Properties predicted by machine learning for materials that may not exist (not calculations).

According to ML-r²SCAN+rVV10, a BP(110) [F4̄3m]/Ca₂V₂O₇(001) [P1̄] stack (remark: this method failed a lab check) has a work of separation (WoS) of 1.0 J/m2.
According to ML-r²SCAN+rVV10, a Sc₄C₃(100) [I4̄3d]/AlSb(101̄0) [P6₃mc] stack (remark: this method failed a lab check) has a work of separation (WoS) of 1.9 J/m2.
At the ML-r²SCAN+rVV10 level, a LaRh(010) [Cmcm]/TaN(101̄1) [P6̄2m] stack (remark: this method failed a lab check) shows a work of separation (WoS) of 2.3 J/m2.
According to ML-r²SCAN+rVV10, a CdS(112̄0) [P6₃mc]/GaP(110) [F4̄3m] stack, lattice match 2 (remark: this method failed a lab check) has a work of separation (WoS) of 0.8 J/m2.